crystal & space group & system & theory & remark & result \\
\hline
SrIr2 & I41/amd & (116) surface & ML-r2SCAN & - & E_surf 1.4 J m-2 \\
Al(001) on ZrO2(001) (tetragonal zirconia structure) & - & - & ML-r2SCAN+rVV10 & this method failed a lab check & work of separation 1.2 J m-2 \\
BaCu2Ga & Pm, no. 6 & - & ML-r2SCAN & - & B0 51 GPa \\
Ba4Na6CaNp3F28 & I-4m2, no. 119 & neutral Np vacancy, Np-rich & ML-r2SCAN & - & ΔEf 13.3 eV \\
NaTl2YBr6 & P21/c, no. 14 & (100) surface & ML-r2SCAN+rVV10 & - & E_surf 0.2 J m-2 \\
YbNbO4 & P2/c, no. 13 & (11-1) surface, from the bulk band edges & ML-HSE06 & - & VBM depth below vacuum 8.4 eV \\
VB(010) (Cmcm) on a SrZnF4(001) (I41/a) substrate & - & - & ML-r2SCAN+rVV10 & this method failed a lab check & work of separation 1.8 J m-2 \\
glassy Si0.48Al0.23Ti0.19B0.1O1.835 & - & - & ML-r2SCAN+rVV10 & a learned potential made the glass & density 2.6 g/cm³ \\
CdxMg1−xS (x = 0.25)/AlAs1−xPx (x = 0.3125) interface, pseudomorphic on In0.625Al0.375P(001) & - & - & ML-HSE06+SOC & this method failed a lab check & valence band lineup (Cd0.25Mg0.75S measured from AlAs0.6875P0.3125) -1.7 eV \\
ZnTaNbO6 & Pbcn & (001) surface, from the bulk band edges & ML-r2SCAN & - & VBM depth below vacuum 7.9 eV \\
Sc11ZrAl7B16 & P6/mmm, no. 191 & (11-22) surface & ML-r2SCAN & - & E_surf 2.0 J m-2 \\
glassy Bi0.33In0.06Te0.61 & - & - & ML-r2SCAN+rVV10 & a learned potential made the glass & E_form -0.1 eV/atom \\
UPt2Ge2 & I4/mmm, no. 139 & (102) surface & ML-r2SCAN & - & work function 4.0 eV \\
SrFe4Ge6 & I-42m, no. 121 & (110) surface & ML-r2SCAN & - & E_surf 1.0 J m-2 \\
LaInOSe2 & P4/nmm, no. 129 & - & ML-r2SCAN & - & electron band mass 0.3 m₀ \\
Pr2Zn2I & P63/mmc, no. 194 & - & ML-HSE06 & 4f levels left out & predicted band gap 0.0 eV \\